# Learned estimates of DFT results (not calculations)

Task: estimate the ML-r2SCAN+rVV10 result for the cubic SrTl(100)/orthorhombic AlInN2(010) [wurtzite (10-10)] interface (remark: this method failed a lab check).
Answer: work of separation (WoS) 1.89 J/m2

Q: What does ML-r2SCAN+rVV10 give for Pnnm RuP2(010) on P6/mmm VB2(10-11) (remark: this method failed a lab check)?
A: The work of separation (WoS) is 2.33 J/m2.